Estimated by a model fitted to DFT

surrogate r2SCAN+rVV10 predicts that a Mo₂GaC(10-12)/Tm(0001) stack has a work of separation of 3.78 J/m2.
surrogate r2SCAN+rVV10 gives P63/mmc AuSn(10-11) on I4/mmm TaNi2(001) a work of separation of 3.38 J/m2.
surrogate r2SCAN+rVV10 gives a Zn₂PN₃(100)/TiS₃(101) stack a work of separation of 0.41 J/m2.
surrogate r2SCAN+rVV10 gives an Er(10-10)/ScCl₃(0001) stack (remark: this method failed a lab check: work of separation) a work of separation of 0.73 J/m2.
surrogate r2SCAN+rVV10 gives a Bi(0001)/Zr₂Ni(110) stack a work of separation of 2.25 J/m2.
surrogate r2SCAN+rVV10 predicts that a Be₂C(111)/GaAs(111)A stack has a work of separation of 0.59 J/m2.
surrogate r2SCAN+rVV10 gives a film of Sr(111) on V-terminated 211 MAX-structured V₂AlC(0001) (remark: this method has passed no lab check, and failed one on pairs that react) a work of separation of 1.9 J/m2.
surrogate r2SCAN+rVV10 gives a NaI(100)/cubic ZrO₂(111) stack a work of separation of 0.27 J/m2.
surrogate r2SCAN+rVV10 gives Fm-3m Pd(110) on Ia-3 La2O3(110) (remark: this method failed a lab check: work of separation) a work of separation of 1.8 J/m2.
surrogate r2SCAN+rVV10 gives a LaZn₅(10-10)/PrOI(001) stack (remark: this method failed a lab check: work of separation) a work of separation of 0.46 J/m2.
surrogate r2SCAN+rVV10 predicts that a PdCoO₂(01-15)/NbPd₃(112) stack has a work of separation of 3.16 J/m2.
surrogate r2SCAN+rVV10 gives a Sc₅Si₃(10-10)/CaP(10-10) stack (remark: this method failed a lab check: work of separation) a work of separation of 2.39 J/m2.
surrogate r2SCAN+rVV10 gives a RbErS₂(10-11)/ZnF₂(100) stack a work of separation of 0.84 J/m2.
surrogate r2SCAN+rVV10 predicts that R-3m Bi(01-12) on Pnma SnSe(100) (remark: this method failed a lab check: work of separation) has a work of separation of 0.37 J/m2.
surrogate r2SCAN+rVV10 gives Pm-3m ScAl3(100) on Pm-3m TlCl(100) (remark: this method failed a lab check: work of separation) a work of separation of 0.57 J/m2.
surrogate r2SCAN+rVV10 gives Pca21 HfO2(100) on Pnma Sr3SiO(010) a work of separation of 1.75 J/m2.
surrogate r2SCAN+rVV10 predicts that P4/nmm InBi(001) on Fm-3m CaO(100) (remark: this method failed a lab check: work of separation) has a work of separation of 0.44 J/m2.
surrogate r2SCAN+rVV10 gives a Ti₂GaC(10-10)/body-centered cubic W(110) stack a work of separation of 3.34 J/m2.
surrogate r2SCAN+rVV10 predicts that an InAs(110)/YAlO₃(100) stack has a work of separation of 0.59 J/m2.
surrogate r2SCAN+rVV10 gives P-3m1 Ti2O(0001) on Pm-3m Ba3SnO(110) a work of separation of 1.27 J/m2.
surrogate r2SCAN+rVV10 gives a GaSb(110)/NaRhO₂(10-14) stack a work of separation of 1.23 J/m2.
surrogate r2SCAN+rVV10 gives a Co₃O₄(100)/BaSnO₃(100) stack a work of separation of 2.3 J/m2.
surrogate r2SCAN+rVV10 gives a Nb₃Au(100)/Sb(0001) stack a work of separation of 2.21 J/m2.
surrogate r2SCAN+rVV10 gives P63/mmc Zr(0001) on Fm-3m Co2FeAl(110) a work of separation of 4.17 J/m2.